ML-r²SCAN gives HfNiPtZn [No. 119] a rms Fermi velocity of 3.61 ×10⁵ m/s.